compound; theory; remark; work of separation [J/m²]
Tl (0001)/YAlO3 (100) interface; ML-r²SCAN+rVV10; this method failed a lab check; 0.61
Sb (0001)/Na2O (111) interface; ML-r²SCAN+rVV10; this method failed a lab check; 0.32
TiAl (101)/Sr2TiO4 (001) interface; ML-r²SCAN+rVV10; this method failed a lab check; 1.36
In (101)/SrF2 (111) interface; ML-r²SCAN+rVV10; this method failed a lab check; 0.31